Surrogate-model predictions

indium gallium zinc oxide InGaZnO$_4$ (space group No. 10), beryllium-calcium pair (BeIn–CaIn), long-range-ordered alloy by ML-HSE06 (remark: shallow levels aren't counted) -> double acceptor level (−/2−) above E$_v$ 1.35 eV
aluminum nitride AlN, arsenic-tin pair (AsN–SnAl) by estimated HSE06 -> association energy for As$_{N}$ (q = +2) + Sn$_{Al}$ (q = +1) -> (As$_{N}$-Sn$_{Al}$) (q = +3) (energy released on pairing) -0.9 eV
zinc telluride ZnTe, interstitial phosphorus (P$_{i}$) diffusion, q = +1 by estimated r2SCAN -> migration barrier 0.55 eV
rhombohedral AlLaO$_3$, cobalt-hydrogen pair (Co$_{i}$–H$_{i}$) by ML-HSE06 -> association energy for Co$_{i}$ (q = +1) + H$_{i}$ (q = +1) -> (Co$_{i}$-H$_{i}$) (q = +2) (energy released on pairing) 0.18 eV
rutile GeO2 (space group P42/mnm), S on O's site next to Y on Ge's site by ML-estimated HSE06 -> association energy for neutral pair from neutral constituents (energy released on pairing) 0.94 eV
β-Ga$_2$O$_3$ (space group No. 12), beryllium-oxygen pair (Be$_{Ga}$–O$_{i}$) by ML-predicted HSE06 -> association energy for Be$_{Ga}$ (q = -1) + O$_{i}$ (q = +1) -> (Be$_{Ga}$-O$_{i}$) (q = 0) (energy released on pairing) 1.32 eV
calcium fluoride CaF$_2$ (space group No. 225), interstitial sulfur (S$_{i}$) diffusion, fluorite-type, q = +2 by ML-predicted r2SCAN -> migration barrier 1.33 eV
c-In$_2$O$_3$, sodium-copper pair (Na$_{In}$–Cu$_{i}$) by ML-HSE06 (remark: shallow levels aren't counted) -> donor level (+/0) above E$_v$ 1.21 eV